# Output of a DFT surrogate for possibly hypothetical materials

| compound | symmetry | case | functional | remark | result |
|---|---|---|---|---|---|
| Y4Ge3O12(-121) slab | P-1 | - | ML-r2SCAN | - | surface energy 1.01 J/m2 |
| PdSi on InAlP2(110) | - | - | ML-r2SCAN | - | interface energy 0.79 J/m² |
| Ag3Ti2Hf2HO10 | Cmm2 | neutral missing oxygen atom, μ_O at the O-rich limit | ML-r2SCAN | - | formation energy 3.48 eV |
| Pt2Sn3Al2O12 | C2 | migration of the oxygen vacancy, ion charge: -2, path: the easiest | ML-r2SCAN on a learned potential's paths | - | migration barrier 1.48 eV |
| InxGa1−xAs (x = 0.8125)–In0.625Al0.375As0.75Sb0.25 heterointerface, pseudomorphic on InAs(001) | - | - | ML-HSE06 + SOC | this method failed a lab check | hole barrier from the first layer into the second -0.03 eV |
| Ni6La5(010) slab | Cmmm | - | ML-RPBE | - | adsorption energy of H by RPBE -0.59 eV |
| Zn2MgSe3 | Imm2 | - | ML-evGW0 | - | estimated band gap 3.46 eV |
| ZrSi2O6 | P-31m | - | ML-r2SCAN+rVV10 | - | shear modulus 168 GPa |
| melt-quenched amorphous ZrPbAlOx (Zr:Pb:Al = 46:31:23) | - | - | ML-r2SCAN+rVV10 | a learned potential made the glass | density 6.00 g/cm³ |
| ThHfZr2N4 | R3m | - | ML-HSE06 | - | estimated band gap 0.00 eV |
| AuAlGeO4 | I-4 | (100) surface, from the bulk band edges | ML-HSE06 | - | ionization potential 7.91 eV |
| Ta (tantalum metal) | Im-3m | dilute Mn solute | ML-r2SCAN | - | heat of solution from its element 0.27 eV |
| melt-quenched amorphous Sr-Si-Y-O-N (cation ratio Sr:Si:Y = 58:34:8, N/(N+O) = 0.21) | - | - | an ML model of a learned potential | - | density 4.04 g/cm³ |
| Au2ZnF8(010) slab | P21/c | from the bulk band edges | ML-HSE06 | - | ionization potential 10.74 eV |
| TiN(001) on MoSi2(110) (molybdenum disilicide structure) | - | - | ML-r2SCAN+rVV10 | this method failed a lab check | work of separation 2.06 J/m² |
| WSr3N4 | Pmn21 | thulium substitutional on tungsten | ML-DD-RSH-CAM | further charges may be stable; 4f levels left out | transition level above valence band (0/-1) 1.76 eV |